an ML model of the study of adsorption in HSE06 (starting from r2SCAN's structures) gives Na12Li3Nb4O16(100) surface in No. 217 an adsorption energy of H2O by HSE06 of -0.84 eV.

ML-RPBE predicts that Sb4Te3S3(010) surface in No. 26 has an adsorption energy of CO by RPBE of 0.01 eV.

ML-RPBE gives Ti2Ge(301) surface in No. 139 an adsorption energy of NH by RPBE of -1.81 eV.

ML-r²SCAN gives MnGaNi14(100) surface in No. 10 an adsorption energy of N by r2SCAN of -0.51 eV.

an ML model of the study of adsorption in HSE06 (starting from r2SCAN's structures) predicts that the (115) surface of Hf2AuAl in P4/mmm has an adsorption energy of H by HSE06 of -0.96 eV.

ML-r²SCAN predicts that AgSbSe2(10-14) surface in No. 166 has an adsorption energy of OOH by r2SCAN of 4.08 eV.

ML-BEEF-vdW, on RPBE's structures gives the (113) surface of Ru63Sb in Fmm2 an adsorption energy of N by BEEF-vdW of -1.05 eV.

an ML model of the study of adsorption in HSE06+D4 (starting from r2SCAN's structures) gives CuPd6Sb(101) surface in No. 25 an adsorption energy of CO by HSE06+D4 of -2.04 eV.